Estimates, from a fitted model

Columns: ML-estimated a lattice parameter [angstroms]; ML-estimated room-temperature thermal conductivity [W/m·K]
cubic Ni0.08Co2.92Fe0.06Pb0.01Bi0.01S3.92 (Fd-3m, no. 227) is 9.9 5.1
hexagonal NdInSn (P-62m, no. 189) is 6.12 11.3
tetragonal TmRu2Si2 (I4/mmm, no. 139) is 4.13 28.7
hexagonal Ba3Si2Se4O3 (P6_3, no. 173) is 9.8 1.28
P42/n Zn2Mn3H2Ge3O12 is 9.8 2.30
hexagonal GdPt6Ge6 (P6/mmm, no. 191) is 6.6 8.3
R-3m Eu2AsBr is 4.71 1.84
cubic NdY2Ag (Fm-3m, no. 225) is 8.0 6.8
cubic CrNiSnCuS (Pm-3m, no. 221) is 4.09 4.47
hexagonal Nb0.2Ta0.8O2 (P6_3/mmc, no. 194) is 6.9 3.49
hexagonal Gd0.2La1.8Ni7 (P6_3/mmc, no. 194) is 5.43 10.9
rhombohedral Rb4S2Au7 (R-3m, no. 166) is 6.6 1.51
I4/m Sr5Pr8Zn4O21 is 7.5 1.92
tetragonal RbLaC8O8 (P4/mcc, no. 124) is 9.1 3.02
cubic PrSbO4 (Fm-3m, no. 225) is 6.8 4.95
trigonal Ru0.8Ni0.2Te2 (P-3m1, no. 164) is 6.5 7.9
rhombohedral Ti15S19 (R-3c, no. 167) is 8.3 2.94
tetragonal Sr1.88Ca0.12NiCrO6 (I4/m, no. 87) is 5.66 2.59
cubic Na3MgRu2BrO6 (Fd-3m, no. 227) is 8.9 2.18
hexagonal K6NiO4 (P6_3mc, no. 186) is 8.3 1.53
cubic Li2.9Pr0.1Au (Fm-3m, no. 225) is 7.8 39.2
cubic Mn2InO (Fm-3m, no. 225) is 4.14 6.3
rhombohedral MgTa2V2O11 (R-3m, no. 166) is 5.84 3.28
hexagonal Ca5Sb12Ir19 (P-62m, no. 189) is 8.0 8.7